Estimated by a model fitted to DFT

{"formula": "2H-WSe2", "sg": "P63/mmc", "case": "C on W's site next to P on Se's site", "xc": "estimated HSE06", "complex binding energy (energy released on pairing) for C_W⁰ + P_Se⁰ → (C_W-P_Se)⁰ [eV]": 0.48}
{"formula": "zinc-blende GaAs", "sg": "F-43m", "case": "Sb on Ga's site next to interstitial Na", "xc": "estimated HSE06", "complex binding energy (energy released on pairing) for Sb_Ga⁺² + Naᵢ⁺¹ + 2 e⁻ → (Sb_Ga-Naᵢ)⁺¹ [eV]": -0.04}
{"formula": "Y2O3", "sg": "Ia-3", "case": "As migration by the vacancy mechanism, bixbyite, on O's site, paired with a vacancy of O, charge -1", "xc": "surrogate r2SCAN", "migration barrier [eV]": 2.79}
{"formula": "c-indium(III) oxide", "case": "calcium–calcium complex (Ca_In–Ca_In)", "xc": "ML-HSE06", "remark": "shallow levels aren't counted", "(−1/−2) charge transition level above the VBM [eV]": 1.41}
{"formula": "ZnTe", "sg": "F-43m", "case": "F migration by the vacancy mechanism, zinc-blende, on Te's site, paired with a vacancy of Te, charge +3", "xc": "estimated r2SCAN", "migration barrier [eV]": 1.34}
{"formula": "zinc-blende Si₀.₅Ge₀.₅", "sg": "F4̄3m", "case": "cobalt–carbon complex (Coᵢ–C_Ge), atomically ordered alloy", "xc": "ML-predicted HSE06", "remark": "shallow levels aren't counted", "(+1/0) charge transition level below the CBM [eV]": 0.26}
{"formula": "α-quartz silicon dioxide", "case": "interstitial antimony diffusion, q=+5", "xc": "ML-r2SCAN", "migration barrier [eV]": 1.48}
{"formula": "cassiterite (stannic oxide)", "case": "nickel–indium complex (Niᵢ–In_Sn)", "xc": "estimated HSE06", "complex binding energy (energy released on pairing) for In_Sn⁻¹ + Niᵢ⁺¹ → (In_Sn-Niᵢ)⁰ [eV]": 0.74}
{"formula": "rutile germania", "sg": "P4₂/mnm", "case": "yttrium–barium complex (Y_Ge–Ba_Ge)", "xc": "estimated HSE06", "complex binding energy (energy released on pairing) for n-type limit, E_F = E_c [eV]": -0.36}
{"formula": "Si3N4", "sg": "P63/m", "case": "Fe migration by the interstitial mechanism, β-phase, charge +2", "xc": "ML-HSE06", "migration barrier [eV]": 0.38}
{"formula": "InGaZnO4", "sg": "P2/m", "case": "Al on Ga's site next to Cd on Ga's site, an ordered alloy", "xc": "ML-estimated HSE06", "complex binding energy (energy released on pairing) for Al_Ga⁰ + Cd_Ga⁻¹ → (Al_Ga-Cd_Ga)⁻¹ [eV]": 0.07}
{"formula": "diamond (carbon)", "case": "zinc–oxygen complex (Zn_C–O_C)", "xc": "ML-HSE06", "complex binding energy (energy released on pairing) for O_C⁰ + Zn_C⁻² → (O_C-Zn_C)⁻² [eV]": 3.88}
{"formula": "theta-aluminum oxide", "case": "calcium–carbon complex (Ca_Al–C_Al)", "xc": "ML-predicted HSE06", "complex binding energy (energy released on pairing) for C_Al⁺¹ + Ca_Al⁻¹ → (C_Al-Ca_Al)⁰ [eV]": 1.09}
{"formula": "m-hafnia", "case": "copper–vacancy complex (Cuᵢ–Va_O)", "xc": "ML-estimated HSE06", "complex binding energy (energy released on pairing) for Va_O⁺² + Cuᵢ⁺² → (Va_O-Cuᵢ)⁺⁴ [eV]": -0.62}
{"formula": "sinoite (disilicon dinitride oxide)", "case": "phosphorus–gallium complex (P_N–Ga_N)", "xc": "surrogate HSE06", "remark": "shallow levels aren't counted", "(−1/−2) charge transition level above the VBM [eV]": 5.12}
{"formula": "zircon-type hafnium orthosilicate", "case": "interstitial nitrogen diffusion, q=+1", "xc": "ML-r2SCAN", "migration barrier [eV]": 1.83}
{"formula": "h-boron nitride", "sg": "P6₃/mmc", "case": "cobalt–chlorine complex (Coᵢ–Cl_N)", "xc": "ML-predicted HSE06", "complex binding energy (energy released on pairing) for Cl_N⁰ + Coᵢ⁻¹ → (Cl_N-Coᵢ)⁻¹ [eV]": 2.62}
{"formula": "molybdenite (molybdenum disulphide)", "sg": "P6₃/mmc", "case": "tin–beryllium complex (Sn_Mo–Be_Mo)", "xc": "ML-HSE06", "complex binding energy (energy released on pairing) for E_F = E_v + E_g/2 [eV]": 0.32}
{"formula": "rutile titania", "case": "interstitial gold diffusion, q=-1", "xc": "ML-predicted r2SCAN", "migration barrier [eV]": 0.93}
{"formula": "monoclinic zirconium dioxide", "case": "lithium–lanthanum complex (Liᵢ–La_Zr)", "xc": "estimated HSE06", "complex binding energy (energy released on pairing) for neutral defects [eV]": 4.67}
{"formula": "GaSb", "sg": "F-43m", "case": "P migration by the interstitial mechanism, zinc-blende, charge +1", "xc": "ML-HSE06", "migration barrier [eV]": 0.59}
{"formula": "beta-gallium(III) oxide", "sg": "C2/m", "case": "zinc–molybdenum complex (Zn_Ga–Mo_Ga)", "xc": "estimated HSE06", "remark": "shallow levels aren't counted", "(+1/0) charge transition level below the CBM [eV]": 1.7}
{"formula": "wurtzite gallium(III) nitride", "case": "carbon–arsenic complex (C_Ga–As_Ga)", "xc": "estimated HSE06", "remark": "shallow levels aren't counted", "(+3/+1) charge transition level below the CBM [eV]": 1.41}
{"formula": "alpha-stannous oxide", "sg": "P4/nmm", "case": "silicon–gallium complex (Si_O–Ga_Sn)", "xc": "ML-predicted HSE06", "complex binding energy (energy released on pairing) for Ga_Sn⁺¹ + Si_O⁺⁴ → (Ga_Sn-Si_O)⁺⁵ [eV]": 1.72}